Surrogate-model predictions

With estimated HSE06, we obtain for a complex of an extra, interstitial nitrogen atom and an extra, interstitial nitrogen atom in monoclinic HfO2 a pair binding energy at total charge +2 of 1.54 eV. Calculations on the 1NN complex of one Ni atom in an interstitial position with substitutional Be on the Si site in 4H-SiC with ML-HSE06 yield a complex binding energy for total charge +1 of 2.14 eV. With surrogate HSE06, we obtain for the N interstitial as a nearest neighbour of C occupying one O site in monoclinic ZrO2 a binding energy (positive if they attract) (C_O(+6) + N_i(+1) → C_O–N_i(+7)) of -0.15 eV. With ML-HSE06, we obtain for the first-neighbour pair formed by the C_Hf substitutional defect and K at a site normally held by Zr in HfZrO4 [Pc] (an ordered alloy) an energy lowering upon pairing, C_Hf(0) + K_Zr(-1) → C_Hf–K_Zr(-1) of 2.15 eV.